Estimates for ideal, clean interfaces

Crystal	Theory	Remark	Work of separation [J/m²]
W(100) [Im-3m] on top of Re(10-10) [P6₃/mmc]	ML-predicted r2SCAN+rVV10	-	5.79
YCu₅(11-21) [P6/mmm] on top of SmRh(111) [Pm-3m]	ML-predicted r2SCAN+rVV10	-	3.19
SrSn(001) [Cmcm] on top of Al(111) [Fm-3m]	ML-predicted r2SCAN+rVV10	-	1.11
AlInP₂(001) [P-4m2] [zincblende (100)] on top of PbS(100) [Fm-3m]	ML-predicted r2SCAN+rVV10	-	0.61
RuAl(110) on rock salt-structured ScN(001)	ML-predicted r2SCAN+rVV10	this method failed its lab check	1.77
Li(110) on LaInO3(010) (orthorhombic perovskite structure)	ML-predicted r2SCAN+rVV10	this method failed a lab check: a work of adhesion's change between two substrates	3.37
LaZn₅(10-10) [P6/mmm] on top of Co₂Si(101) [Pnma]	ML-predicted r2SCAN+rVV10	-	3.23
YGa₂(0001) [P6/mmm] on top of Cd(0001) [P6₃/mmc]	ML-predicted r2SCAN+rVV10	-	1.92
Sr(001) on thortveitite-structured Y₂Si₂O₇(111)	ML-predicted r2SCAN+rVV10	this method failed a lab check: a work of adhesion's change between two substrates	0.88
R-3m PtTe(0001) on I4/mmm Y2BiO2(101)	ML-predicted r2SCAN+rVV10	-	0.89
CsF(100) [Fm-3m] on top of PrOCl(001) [P4/nmm]	ML-predicted r2SCAN+rVV10	-	0.31
PrMg₂(110) [Fd-3m] on top of Ti₅Si₃(10-10) [P6₃/mcm]	ML-predicted r2SCAN+rVV10	-	2.71
Cmcm ZrSi(010) on Fd-3m LaPt2(110)	ML-predicted r2SCAN+rVV10	-	2.89
CoPt(101) [P4/mmm] on top of LiPd(10-10) [P-6m2]	ML-predicted r2SCAN+rVV10	-	3.25
Co₂Si(101) [Pnma] on top of AgAlSe₂(110) [I-42d]	ML-predicted r2SCAN+rVV10	this method failed a lab check: work of separation	2
Pr(0001) [P6₃/mmc] on top of AlTi₄N₃(0001) [P6₃/mmc]	ML-predicted r2SCAN+rVV10	-	2.8
TaB(010) [Cmcm] on top of InGaSb₂(100) [P-4m2] [zincblende (110)]	ML-predicted r2SCAN+rVV10	this method failed a lab check: work of separation	3.04
CuZn(110) on B-type pentoxide-structured Ta₂O₅(100)	ML-predicted r2SCAN+rVV10	this method failed a lab check: a work of adhesion's change between two substrates	0.75
MgSiN₂(010) [Pna2₁] on top of TmOI(001) [P4/nmm]	ML-predicted r2SCAN+rVV10	-	0.27
Cu(100) [Fm-3m] on top of TbN(100) [Fm-3m]	ML-predicted r2SCAN+rVV10	this method failed a lab check: work of separation	1.79
ZrPtGe(100) [Pnma] on top of CdZnTe₂(001) [P-4m2] [zincblende (100)]	ML-predicted r2SCAN+rVV10	this method failed a lab check: work of separation	2.02
RuO₂(110) [P4₂/mnm] on top of Ti₂GaC(0001) [P6₃/mmc]	ML-predicted r2SCAN+rVV10	-	5.58
SnF₃(100) [Fm-3m] on top of Rb₂CaH₄(001) [I4/mmm]	ML-predicted r2SCAN+rVV10	-	0.88
R-3m RbDyO2(0001) on F-43m InP(100)	ML-predicted r2SCAN+rVV10	-	0.44
Sb₂S₃(100) [Pnma] on top of BaAu₂P₄(111) [Fddd]	ML-predicted r2SCAN+rVV10	-	0.85
ZrTe₃(001) [P2₁/m] on top of Ba₂MgWO₆(111) [Fm-3m]	ML-predicted r2SCAN+rVV10	this method failed a lab check: work of separation	0.48
TaN(100) [Fm-3m] on top of Ni₃Ge(100) [Pm-3m]	ML-predicted r2SCAN+rVV10	-	3.8
Ru(0001) [P6₃/mmc] on top of Y₄C₅(010) [Pbam]	ML-predicted r2SCAN+rVV10	-	3.65
Ga(001) [Cmce] on top of Pt(100) [Fm-3m]	ML-predicted r2SCAN+rVV10	-	4.39
Pb(100) [Fm-3m] on top of Na₃Sb(10-10) [P6₃/mmc]	ML-predicted r2SCAN+rVV10	this method failed a lab check: work of separation	0.44
Fd-3m MgCu2(110) on Cmcm TaB(010)	ML-predicted r2SCAN+rVV10	-	4.33
Cu₂ZnSiTe₄(001) [I-42m] on top of CuRhO₂(01-12) [R-3m]	ML-predicted r2SCAN+rVV10	-	0.87